These calculated values have been blurred a little, so none is exact

Q: What does approximate r2SCAN give for the +2 state of the Be interstitial in WS2 (space group P63/mmc) (bulk 2H)?
A: The diffusion barrier (within the (0 0 1) plane) is 0.88 eV.

Task: estimate the approximate r2SCAN result for interstitially diffusing Ag carrying total charge 0 in YF3 (orthorhombic, unpaired electrons: 1).
Answer: migration energy (along [0 1 0]) 0.28 eV

Task: estimate the approximate r2SCAN result for diffusing As interstitials in the +3 charge state in HfSiO4 (space group I41/amd) (zircon-type).
Answer: energy barrier for diffusion (excluding formation) (in all three dimensions) 1.36 eV

Task: estimate the approximate r2SCAN result for In on Si moving with a neighbouring V_Si in charge state -1 in Si (diamond-cubic) (remark: In r2SCAN, at the lowest form, the triplet lies only +0.02 eV from the closed shell before it relaxes, and it has a path only in the smaller cell).
Answer: migration barrier (in all three dimensions) 1.91 eV